Neural-network predictions for possibly hypothetical materials (not calculations).

Calculations on Rb2Al2Si3O10 (No. 43) with ML-r2SCAN yield a vibrational contribution to the free energy at 600 K of -28 meV/atom.